Surrogate-model predictions

[surrogate r²SCAN+rVV10] orthorhombic Hf3AlN(010)/cubic Ni3Ge(111) junction: work of separation = 4.4 J m-2
[surrogate r²SCAN+rVV10] cubic LaB6(111)/CsCl-type TmTl(110) junction: work of separation = 1.9 J m-2
[surrogate r²SCAN+rVV10] cubic HoTe(100)/β-Mo2N(001) junction: work of separation = 2.3 J m-2
[surrogate r²SCAN+rVV10] L12 NbRh3(100)/cubic K2O(111) junction (remark: this method failed a lab check: work of separation): work of separation = 0.7 J m-2
[surrogate r²SCAN+rVV10] P4/mmm CoPt(001) on Pnnm RuSb2(110) (remark: this method failed a lab check: work of separation): work of separation = 2.6 J m-2
[surrogate r²SCAN+rVV10] rhombohedral HgIn(01-12)/hexagonal Mo2GaC(10-10) junction: work of separation = 1.5 J m-2
[surrogate r²SCAN+rVV10] cubic ZrB12(100)/hexagonal ScB2(0001) junction: work of separation = 4.3 J m-2
[surrogate r²SCAN+rVV10] hexagonal Hf(10-10)/orthorhombic Ni2Ge(001) junction: work of separation = 4.6 J m-2
[surrogate r²SCAN+rVV10] cubic YZn(110)/hexagonal WC(10-10) junction: work of separation = 3.5 J m-2
[surrogate r²SCAN+rVV10] Ti(0001)/FeSi-structured CoSi(110) stack (remark: this method has passed no lab check, and failed one on pairs that react): work of separation = 4.2 J m-2
[surrogate r²SCAN+rVV10] cubic HfC(100)/antifluorite Li2O(111) junction (remark: this method failed a lab check: work of separation): work of separation = 0.6 J m-2
[surrogate r²SCAN+rVV10] rhombohedral KTbS2(10-14)/cubic Ge(110) junction: work of separation = 0.6 J m-2
[surrogate r²SCAN+rVV10] tetragonal Y2BiO2(101)/cubic Tl2PtCl6(110) junction (remark: this method failed a lab check: work of separation): work of separation = 1.5 J m-2
[surrogate r²SCAN+rVV10] tetragonal PdHg(110)/rhombohedral NaHF2(01-12) junction (remark: this method failed a lab check: work of separation): work of separation = 0.2 J m-2
[surrogate r²SCAN+rVV10] orthorhombic Ni3B(011)/orthorhombic Sr2Si(001) junction (remark: this method failed a lab check: work of separation): work of separation = 2.6 J m-2
[surrogate r²SCAN+rVV10] tetragonal Co2B(211)/tetragonal FePd(101) junction: work of separation = 3.7 J m-2
[surrogate r²SCAN+rVV10] Pmc21 AlInN2(010) [wurtzite (10-10)] on I41/a SrZnF4(001): work of separation = 1.3 J m-2
[surrogate r²SCAN+rVV10] hexagonal Ti2GaC(0001)/tetragonal MoSi2(001) junction: work of separation = 4.6 J m-2
[surrogate r²SCAN+rVV10] Fm-3m Co2MnSi(111) on P6/mmm ThIr5(0001): work of separation = 4.9 J m-2
[surrogate r²SCAN+rVV10] P6/mmm YCu5(10-10) on R3m NiS(10-11): work of separation = 3 J m-2
[surrogate r²SCAN+rVV10] Fm-3m Rh(111) on P63/mmc GaS(0001) (remark: this method failed a lab check: work of separation): work of separation = 1.2 J m-2
[surrogate r²SCAN+rVV10] monoclinic ZnV2O6(001)/cubic KCl(100) junction: work of separation = 0.3 J m-2
[surrogate r²SCAN+rVV10] β-W(100)/tetragonal ZrO2(001) junction (remark: this method failed a lab check: work of separation): work of separation = 2.8 J m-2
[surrogate r²SCAN+rVV10] hexagonal Ru(0001)/chalcopyrite CaGeN2(101) junction (remark: this method failed a lab check: work of separation): work of separation = 2.3 J m-2
[surrogate r²SCAN+rVV10] grossite CaAl4O7(100)/zircon-type GdVO4(110) junction: work of separation = 1.3 J m-2
[surrogate r²SCAN+rVV10] orthorhombic PtGe(001)/tetragonal MgF2(100) junction (remark: this method failed a lab check: work of separation): work of separation = 0.2 J m-2
[surrogate r²SCAN+rVV10] P63/mmc Pt2B(0001) on P21/m ZrS3(001) (remark: this method failed a lab check: work of separation): work of separation = 1.2 J m-2
[surrogate r²SCAN+rVV10] tetragonal CuGaS2(110)/β-PbF2(110) junction: work of separation = 0.5 J m-2
[surrogate r²SCAN+rVV10] Fdd2 Y3Ge5(010) on Pnma BaH2(011) (remark: this method failed a lab check: work of separation): work of separation = 1.2 J m-2
[surrogate r²SCAN+rVV10] tetragonal Ta3B2(100)/hexagonal MnSb(10-11) junction: work of separation = 3.4 J m-2
[surrogate r²SCAN+rVV10] orthorhombic BiTi8O7(010)/tetragonal CuAl2(101) junction: work of separation = 1.5 J m-2
[surrogate r²SCAN+rVV10] CrB-type TaB(001)/B2 YAg(110) junction: work of separation = 3 J m-2